Approximate values: calculated results with some random noise added.

Evaluating the complex binding energy (Be_B (q = -1) + C_N (q = 0) -> (Be_B-C_N) (q = -1), energy released on pairing) for the C–Be complex (C_N–Be_B) in hexagonal BN with approximate PBE0 gives -0.48 eV.
Approximate hybrid DFT (HSE06) | the Sc–N complex (Sc_Zr–N_O) in m-ZrO2 (remark: N_O–Sc_Zr(+4) may not be converged; the host may rearrange around Sc_Zr(+1)) | complex binding energy (Fermi level at the host's own trapped hole's level, energy released on pairing) | about 0.7 eV
Evaluating the complex binding energy (N_O (q = +5) + v_O (q = +2) -> (N_O-v_O) (q = +7), energy released on pairing) for N on O's site next to a vacancy of O in monoclinic HfO2 (P21/c) (remark: the host may rearrange around N_O–v_O(+7); N_O–v_O(+7) may not be converged; N_O(+5) may not be converged) with approximate DFT (r2SCAN) gives about -1.30 eV.
Evaluating the complex binding energy (Fermi level at the host's own trapped hole's level, energy released on pairing) for N on O's site next to a vacancy of Sc in cubic Sc2O3 (Ia-3) (remark: the host may rearrange around v_Sc(+2); a lower state of v_Sc(+2) may be missing) with approximate hybrid DFT (HSE06) gives about 3.8 eV.
Estimated complex binding energy (Li_Zn (q = -1) + S_O (q = 0) -> (Li_Zn-S_O) (q = -1), energy released on pairing) for the S–Li complex (S_O–Li_Zn) in ZnO (remark: Li_Zn probably holds its hole too weakly here) (approximate DFT (r2SCAN)): about 0.1 eV.
